A fitted model's guesses for real and hypothetical materials:

formula, symmetry, system, method, remark, result
Sr2Ac2ScInO8, "P-1, #2", -, ML-DFT-HSE06, -, electronic permittivity 3.94
MgBe3Se4, "P-43m, #215", antisite Se on the Mg sublattice, ML-r²SCAN with HSE06 band edges, further charges may be stable, transition level above valence band (+1/0) 1.01 eV
K3VO3S, "P2_1/m, #11", Si interstitial, ML-DFT-HSE06, further charges may be stable, transition level above valence band (+1/0) 3.00 eV
amorphous Co85B10Si5, -, -, ML-DFT-r2SCAN, a learned potential made the glass, density 8.43 g/cm³
YInO3, "P2_1/m, #11", -, ML-HSE06+D3, -, estimated band gap 3.82 eV
Ac3HoSe3SF4, "I-4, #82", for T = 300 K, ML-DFT-r2SCAN, -, isotopically pure lattice thermal conductivity 2.23 W/(m K)
Mn2F, "Pbcn, #60", -, ML-DFT-r2SCAN, -, estimated band gap 0.00 eV
(11-20) HfTiRuNiSi2 surface, "P31m, #157", -, ML-r²SCAN+rVV10, -, surface energy 2.63 J/m²
Zr2Ni4GaRh, "P-3m1, #164", -, ML-DFT-r2SCAN, -, shear modulus 64 GPa
Sb12H10In2O16, "P-1, #2", -, ML-r²SCAN+rVV10, -, hole mass 3.04 m_e
Hf3Zn7Te2, "Immm, #71", -, ML-DFT-r2SCAN, -, formation energy -0.30 eV per atom
(010) Re2CoOs surface, "Cmcm, #63", -, ML-DFT-r2SCAN, -, surface energy 3.04 J/m²
Ti2MnMo2, R-3m, -, ML-DFT-r2SCAN, -, shear modulus 68 GPa
C4F8Cl2NpO3, "C2/c, #15", -, ML-r²SCAN+rVV10, without LO-TO splitting, highest zone-center phonon 1733 cm⁻¹
β-AlGaO3/β-Al1.5Ga0.5O3 on β-Al0.5In0.25Ga1.25O3(−201), -, -, an ML model of a dielectric-dependent hybrid with spin–orbit coupling, this method failed a lab check, electron barrier from the first layer into the second 0.37 eV
Ta2O4F, "R-3m, #166", "neutral O vacancy defect, O-rich", ML-DFT-r2SCAN, -, formation energy 5.75 eV
Rb3CuO3, "P-1, #2", -, ML-r²SCAN+U, -, electron effective mass 13.2 electron masses
VAl2Pt6, "C2/m, #12", -, ML-DFT-r2SCAN, -, plasma frequency 3.08 eV
"Fm-3m Pd(111) on F-43m GaAs(111)A, fit 2", -, -, ML-r²SCAN+rVV10 with HSE06 band edges, this method failed a lab check, electron barrier 0.88 eV
hexagonal NbN(10-10) on a cubic CdS(110) substrate, -, -, ML-r²SCAN+rVV10, this method failed a lab check, work of separation 0.41 J/m²
Al2Si2O7, "C2, #5", -, ML-r²SCAN+rVV10, -, estimated band gap 5.89 eV
LaRu2(100) on a SrTiO3(100) substrate, -, -, ML-r²SCAN+rVV10, this method failed a lab check, work of separation 2.67 J/m²
amorphous W93Co7 oxide, -, -, ML-r²SCAN with HSE06's shift, a learned potential made the glass; this method failed a lab check, estimated Tauc gap 3.94 eV
Ba6Sb2O11, "P1, #1", -, ML-DFT-r2SCAN, without LO-TO splitting, highest zone-center phonon 680 cm⁻¹
Ca2Mg4PN3, "I4_122, #98", -, ML-r²SCAN+rVV10, -, formation energy -0.99 eV per atom
ZnF2, "P-6m2, #187", substitutional Ni on the Zn site, ML-DFT-HSE06, further charges may be stable, transition level above valence band (+1/0) 1.18 eV
ordered Zr3Mn2GaSi1.5Ge5.5, "Pmma, #51", "Ge vacancy hopping, path: the easiest", ML-r²SCAN on a learned potential's paths, -, migration barrier 0.74 eV
NaAgAl2S4, "Pc, #7", -, ML-DFT-r2SCAN, without LO-TO splitting, highest zone-center phonon 468 cm⁻¹
(110) CdZr2O5 surface, "Cmcm, #63", -, an ML model of the study of adsorption in HSE06+D4 (starting from r²SCAN's structures), -, adsorption energy of H by HSE06+D4 0.73 eV
SnSe monolayer in contact with Al(110), -, -, ML-r²SCAN+rVV10 with HSE06 band edges, this method failed a lab check, electron barrier 0.58 eV
Ti3Fe5Pt4, Pm, -, ML-DFT-HSE06, -, estimated band gap 0.00 eV
ordered AlSb0.75As0.25, "Pmn2_1, #31", Pd interstitial, "an ML model of the study of a defect (r²SCAN+rVV10, against HSE06's band edges)", further charges may be stable, "defect's formation energy in mid-gap, under the growth that favours it 1.75 eV"